Approximate values from a learned model for materials that may not exist.

1. (130) orthorhombic NpGe2 surface (Cmmm, no. 65): ML-RPBE OH adsorption energy (RPBE) -1.19 eV
2. monoclinic RbLi2Cl3O9 (P21/c, no. 14): ML-DFT (r2SCAN) effective mass of holes 14.5 m0
3. Ta-doped W at 650 K: ML-DFT (r2SCAN) grain boundary segregation free energy -0.21 eV
4. monoclinic C18H12Br2Te4 (P21/c, no. 14): ML-r2SCAN+rVV10 effective mass of holes 2.32 m0
5. ZrSn3O8 (P2/m), (001) surface: ML-DFT (r2SCAN) surface energy per unit area 1.36 J/m2
6. hexagonal Mo4MgBa3O16 (P63, no. 173): ML-r2SCAN+U G-modulus 23.2 GPa
7. orthorhombic Ru3AgIn3Mn9 (Pmma, no. 51): ML-DFT (LDA) E_f 0.15 eV atom⁻¹
8. triclinic ordered CaIn0.8Ga1.2GePd (P-1, no. 2), neutral Ca vacancy (V_Ca), Ca-rich: ML-DFT (r2SCAN) formation enthalpy 2.87 eV
9. La5Co2Fe7O21 (R3): ML-DFT (r2SCAN) ε_s 36.2
10. cubic Mo (Im-3m, no. 229), dilute Mg solute: ML-DFT (r2SCAN) solution energy relative to the elemental solute 0.80 eV
11. Cs4Na2VOsO12 (I4mm): ML-DFT (r2SCAN) (remark: without LO-TO splitting) highest-frequency Γ mode without LO–TO splitting 953 cm-1
12. rhombohedral RuAu6F12 (R-3, no. 148): ML-DFT (r2SCAN) (remark: without LO-TO splitting) highest-frequency Γ mode without LO–TO splitting 568 cm-1
13. orthorhombic Ba2Ge (Pnma, no. 62), La atom occupying a Ba lattice site (La_Ba): ML-hybrid DFT (HSE06) (remark: further charges may be stable) charge-state transition level (+1/0) referenced to the VBM 0.31 eV
14. orthorhombic ordered SrSe0.2S0.8 (Immm, no. 71): ML-r2SCAN+rVV10 average electron effective mass 0.42 m0
15. Ti4Si3Ge (P-4m2): ML-DFT (r2SCAN) direction-averaged coefficient of linear thermal expansion (CLTE) at 300 K 8.8 ppm/°C
16. Ru(0001) on a TaN-ended Ta2N(−12−11) substrate: ML-r2SCAN+rVV10 (remark: this method failed a lab check) interfacial work of separation 4.96 J/m2